Machine-learning estimates for known or invented materials (not first-principles results)

| Formula | Space group | Functional | Result |
|---|---|---|---|
| ZnCu3Pd10Au2 | P-6m2 | ML-r2SCAN meta-GGA | product of resistivity and electron mean free path along the least favourable axis 14.4 ×10⁻¹⁶ Ω m² |
| Cu5Ga4Pd | I4cm | ML-r2SCAN meta-GGA | stiffness coefficient c13 111 GPa |
| Ni5SiSe2 | I4/mmm | ML-r2SCAN meta-GGA | magnetic polarization J 0.020 T |
| Sr2SnTe2S2 | P21/m | ML-HSE06 hybrid DFT | estimated smallest valence-to-conduction band separation at the same k-point 1.23 eV |